{"formula": "monoclinic La₂GaN₃", "sg": "C2/c, #15", "case": "Zr(La)", "xc": "ML-r2SCAN with HSE06 band edges", "remark": "further charges may be stable", "transition level above valence band (+1/0) [eV]": 2.51}
{"formula": "RbAg5Te3", "sg": "P4_2/mnm, no. 136", "case": "Tb incorporated on the Ag sublattice", "xc": "ML-DD-RSH-CAM", "remark": "further charges may be stable; 4f levels left out", "transition level above valence band (+1/0) [eV]": 0.56}
{"formula": "wurtz-kesterite Ag₂CdSnS₄", "case": "Sr(Ag)", "xc": "ML-hybrid DFT (HSE06)", "remark": "further charges may be stable", "transition level above valence band (+1/0) [eV]": 1.56}
{"formula": "tetragonal praseodymium oxychloride", "sg": "P4/nmm, #129", "case": "Cl(O)", "xc": "ML-hybrid DFT (HSE06)", "remark": "further charges may be stable; 4f levels left out", "transition level above valence band (+1/0) [eV]": 5.62}
{"formula": "monoclinic CuMgGaSe₃", "sg": "Cm, #8", "case": "Fe(Mg)", "xc": "ML-hybrid DFT (HSE06)", "remark": "further charges may be stable", "transition level above valence band (+1/0) [eV]": 0.04}
{"formula": "rhombohedral barium zirconate", "sg": "R3̄c, #167", "case": "Si(O)", "xc": "ML-r2SCAN with HSE06 band edges", "remark": "further charges may be stable", "transition level above valence band (+1/0) [eV]": 3.25}
{"formula": "tetragonal zirconium tetrachloride", "sg": "I4₁/amd, #141", "case": "V(Cl)", "xc": "ML-DD-RSH-CAM", "remark": "further charges may be stable", "transition level above valence band (+1/0) [eV]": 4.65}
{"formula": "PrBi2AuO4", "sg": "Pnna", "case": "O vacancy", "xc": "ML-DD-RSH-CAM", "remark": "further charges may be stable; 4f levels left out", "transition level above valence band (+1/0) [eV]": 1.59}